Machine-learning estimates for real and hypothetical materials:

ML-HSE06 gives CuSbTe4 in C2/m a predicted bandgap energy of 0.00 eV.
ML-HSE06 predicts that Mg<sub>3</sub>O<sub>6</sub>S in R-3 has a predicted bandgap energy of 6.64 eV.
ML-HSE06 gives BeO<sub>2</sub>Sr in P3<sub>1</sub>21 a predicted bandgap energy of 6.15 eV.
an ML model of an optimally tuned hybrid with spin-orbit coupling gives Al<sub>2</sub>S<sub>2</sub>Se in I4<sub>1</sub>md a predicted bandgap energy of 4.91 eV.
ML-HSE06 predicts that Rb20Zn3In2As10Pt5 in P-1 has a predicted bandgap energy of 0.94 eV.
ML-QSGW predicts that FrGd<sub>7</sub>Li<sub>10</sub>S<sub>2</sub>Te<sub>14</sub> in P2<sub>1</sub>2<sub>1</sub>2<sub>1</sub> has a predicted bandgap energy of 2.73 eV.
ML-HSE06 predicts that F<sub>7</sub>HgPu<sub>2</sub> in Cmmm has a predicted bandgap energy of 0.00 eV.
ML-HSE06 predicts that hilgardite-type B<sub>5</sub>IO<sub>9</sub>Pb<sub>2</sub> has a predicted bandgap energy of 4.18 eV.
ML-DD-r2SCANH with spin-orbit coupling gives ClCrCsO<sub>3</sub> in P2<sub>1</sub>/c a predicted bandgap energy of 6.49 eV.
ML-HSE06 predicts that Na<sub>2</sub>NpO<sub>5</sub>Rb in Immm has a predicted bandgap energy of 3.02 eV.
ML-HSE06 gives MgH<sub>21</sub>C<sub>30</sub>Br<sub>2</sub>O<sub>8</sub> in P3 a predicted bandgap energy of 1.50 eV.
ML-HSE06 gives CuReS4 in I41/a a predicted bandgap energy of 1.44 eV.
ML-HSE06 gives RbGaS2 in C2/c a predicted bandgap energy of 4.03 eV.
ML-GW (G₀W₀@r2SCAN) gives F<sub>6</sub>Na<sub>3</sub>Tl in P2<sub>1</sub>/c a predicted bandgap energy of 7.72 eV.
ML-GW (G₀W₀@r2SCAN) gives Mg<sub>10</sub>O<sub>16</sub>SnZr<sub>2</sub> in C2/m a predicted bandgap energy of 6.60 eV.
ML-HSE06 gives BaInLaS<sub>4</sub> in Pnma a predicted bandgap energy of 2.86 eV.